Estimated by a model fitted to DFT

compound, theory, remark, work of separation [J/m²]
YbHg(110)/Zr2Ni(211) interface, ML-predicted r2SCAN+rVV10, -, 2.41
Ti2O(0001)/ZrCoBi(100) interface, ML-predicted r2SCAN+rVV10, this method failed a lab check: work of separation, 3.31
Re(0001) coating on RuB2(210), ML-predicted r2SCAN+rVV10, "this method has passed no lab check, and failed one on pairs that react", 4.36
Im-3m Fe(110) on I-42d CuInS2(110), ML-predicted r2SCAN+rVV10, this method failed a lab check: work of separation, 1.87
Pd3Te2(010)/Ba3V2O8(01-12) interface, ML-predicted r2SCAN+rVV10, this method failed a lab check: work of separation, 0.67
MgPd(110)/HoHg(110) interface, ML-predicted r2SCAN+rVV10, -, 2.2
Zr(0001) coating on Na2O(110), ML-predicted r2SCAN+rVV10, this method failed a lab check: a work of adhesion's change between two substrates, 1.86
P6/mmm MgB2(10-10) on Pnma NiSi(001), ML-predicted r2SCAN+rVV10, -, 3.15
cubic CdS(110)/SnF4(001) interface, ML-predicted r2SCAN+rVV10, -, 0.25
LiTl(110)/Rh(110) interface, ML-predicted r2SCAN+rVV10, -, 3.13
P21212 Pd7Se4(110) on P63/mmc Ti3AlC2(0001), ML-predicted r2SCAN+rVV10, -, 4.31
Cmce Ga(100) on Pm-3m HoMg(100), ML-predicted r2SCAN+rVV10, -, 2.67